Rough figures, taken from calculations and perturbed at random.

Modelling BiOCl/SrFI bilayer (remark: this method failed a lab check: barrier for holes) with approximate r2SCAN+rVV10 with HSE06 band edges, one finds that the valence-band edge of SrFI above that of BiOCl is 1.2 eV.
Our approximate r2SCAN+rVV10 with HSE06 band edges estimate of the valence-band edge of WTeSe above that of HfSeS for HfSeS/WTeSe bilayer (remark: this method failed a lab check: barrier for holes) is 0.85 eV.
Turning to GaS/ZrNBr bilayer (remark: this method failed a lab check: barrier for holes), the approximate r2SCAN+rVV10 with HSE06 band edges valence-band edge of ZrNBr above that of GaS amounts to about -0.03 eV.
Density functional theory with approximate r2SCAN+rVV10 with HSE06 band edges puts the valence-band edge of ZrS₂ above that of HfS₂ for HfS₂/ZrS₂ bilayer (remark: this method failed a lab check: barrier for holes) at about 0.0 eV.
Note on HfNCl/GaS bilayer (remark: this method failed a lab check: barrier for holes): valence-band edge of GaS above that of HfNCl with approximate r2SCAN+rVV10 with HSE06 band edges is about 0.73 eV.
For the valence-band edge of WSeS above that of MoSeS of MoSeS/WSeS bilayer (remark: this method failed a lab check: barrier for holes), approximate r2SCAN+rVV10 with HSE06 band edges yields 0.6 eV.
The approximate r2SCAN+rVV10 with HSE06 band edges prediction for the valence-band edge of HfSeS above that of ZrNCl of ZrNCl on HfSeS (remark: this method failed a lab check: barrier for holes) is about 1.39 eV.
[approximate r2SCAN+rVV10 with HSE06 band edges] The valence-band edge of HfS₂ above that of InSe for InSe/HfS₂ bilayer (remark: this method failed a lab check: barrier for holes) is -0.6 eV.
Note that the approximate r2SCAN+rVV10 with HSE06 band edges valence-band edge of ZrSeS above that of Mo₀.₅W₀.₅Te₂ for Mo0.5W0.5Te2 on ZrSeS (remark: unreliable, as it has next to no gap; this method failed a lab check: barrier for holes) is about -1.19 eV.
The approximate r2SCAN+rVV10 with HSE06 band edges number for the valence-band edge of WSe₂ above that of BN of BN/WSe₂ bilayer (remark: this method failed a lab check: barrier for holes) is about 1.3 eV.
The predicted valence-band edge of InSe above that of BiI₃ for BiI₃/InSe bilayer (remark: this method failed a lab check: barrier for holes), using approximate r2SCAN+rVV10 with HSE06 band edges, is 0.2 eV.
Q: What is the approximate r2SCAN+rVV10 with HSE06 band edges valence-band edge of In₂Se₃-oct above that of PbBi₂Te₄ for PbBi₂Te₄/In2Se3-oct bilayer (remark: this method failed a lab check: barrier for holes)? A: -0.7 eV.
The valence-band edge of ZnPS₃ above that of BiOCl for BiOCl on ZnPS3 (remark: this method failed a lab check: barrier for holes), according to approximate r2SCAN+rVV10 with HSE06 band edges, is about 1.05 eV.
Result for WSTe on PbI2 (remark: this method failed a lab check: barrier for holes), approximate r2SCAN+rVV10 with HSE06 band edges level, valence-band edge of PbI₂ above that of WSTe: -2.47 eV.
For PtSSe on HfSe2 (remark: this method failed a lab check: barrier for holes), approximate r2SCAN+rVV10 with HSE06 band edges gives the valence-band edge of HfSe₂ above that of PtSSe as 0.06 eV.
For arsenene/WSTe bilayer (remark: this method failed a lab check: barrier for holes), the approximate r2SCAN+rVV10 with HSE06 band edges valence-band edge of WSTe above that of arsenene is about 0.77 eV.
For SnSe₂/HfNBr bilayer (remark: this method failed a lab check: barrier for holes), we find the approximate r2SCAN+rVV10 with HSE06 band edges valence-band edge of HfNBr above that of SnSe₂ to be about -0.3 eV.
